Formula	Symmetry	System	Method	Remark	Result
SrCaMn2Ni2As4	I-4m2	(001) surface	ML-r2SCAN	-	work function 1.64 eV
non-crystalline (BaO)<sub>0.492</sub>(SiO<sub>2</sub>)<sub>0.482</sub>(Y<sub>2</sub>O<sub>3</sub>)<sub>0.026</sub>	-	-	ML-r2SCAN+rVV10	a learned potential made the glass	formation energy -3.23 eV/atom